Estimates for ideal, clean interfaces

| Crystal | Method | Remark | Work of separation [J/m²] |
|---|---|---|---|
| rock-salt NbN(100) grown on AlAs(100) | surrogate r2SCAN+rVV10 | this method failed a lab check: work of separation | 1.29 |
| Fe₂B(211) grown on TaTe₂(20-1) | surrogate r2SCAN+rVV10 | - | 1.02 |
| YGa₂(11-20) grown on Y₄C₅(100) | surrogate r2SCAN+rVV10 | - | 1.54 |
| Ni(001) on AlF3(11−20) (rhombohedral trifluoride structure) | surrogate r2SCAN+rVV10 | this method failed a lab check: a work of adhesion's change between two substrates | 0.4 |
| Cs(111) grown on MgB₂(10-11) | surrogate r2SCAN+rVV10 | - | 0.59 |
| MnIr(101) grown on Nb(100) | surrogate r2SCAN+rVV10 | - | 4.24 |
| F-43m CdS(100) on I-42m Cu2ZnSiTe4(001) | surrogate r2SCAN+rVV10 | - | 1.22 |
| Ru(10-10) grown on HoTl(110) | surrogate r2SCAN+rVV10 | - | 3.72 |
| NbIr₃(100) grown on LiH(100) | surrogate r2SCAN+rVV10 | this method failed a lab check: work of separation | 3.3 |
| Ni₃P(110) grown on TiB₂(10-12) | surrogate r2SCAN+rVV10 | - | 3.67 |
| SrHfO₃(010) grown on PdSe₂(001) | surrogate r2SCAN+rVV10 | - | 0.76 |
| W₂C(101) grown on PbF₂(111) | surrogate r2SCAN+rVV10 | this method failed a lab check: work of separation | 1.47 |
| KCl(100) grown on SiC(100) (F-43m) | surrogate r2SCAN+rVV10 | - | 0.61 |
| HgIn(01-12) grown on AlSb(110) | surrogate r2SCAN+rVV10 | this method failed a lab check: work of separation | 0.78 |
| PtSn₂(110) grown on Sn(100) | surrogate r2SCAN+rVV10 | - | 1.05 |
| Zr₅Te₄(100) grown on GaP(110) | surrogate r2SCAN+rVV10 | this method failed a lab check: work of separation | 0.97 |
| P4/mmm CuAu(110) on Pm-3m LaPb3(111) | surrogate r2SCAN+rVV10 | - | 1.94 |
| Mo₂N(101) grown on Cr₃C₂(001) | surrogate r2SCAN+rVV10 | - | 5.07 |
| HoRh(110) grown on Y₃TaO₇(110) | surrogate r2SCAN+rVV10 | this method failed a lab check: work of separation | 1.82 |
| Nb₄AlC₃(0001) grown on SiC₂N₄(111) | surrogate r2SCAN+rVV10 | this method failed a lab check: work of separation | 1.99 |
| BaBr₂(100) grown on Ca₃VN₃(100) | surrogate r2SCAN+rVV10 | - | 0.91 |
| TiTc(100) grown on Cu₃Al(100) | surrogate r2SCAN+rVV10 | - | 3.56 |
| Pt₂B(0001) grown on tetragonal YSi₂(001) | surrogate r2SCAN+rVV10 | - | 3.28 |
| Ta₃B₂(111) grown on Sn(110) | surrogate r2SCAN+rVV10 | - | 2.71 |